compound; symmetry; theory; ρ0 × λ [×10⁻¹⁶ Ω m²]
NiCo6Ge6; Imm2; ML-r²SCAN; 18.4